ML-r2SCAN with HSE06 band edges gives a Pd/H-terminated diamond(100) stack (remark: this method failed a lab check) a Schottky barrier Φ$_{n}$ of 4.88 eV.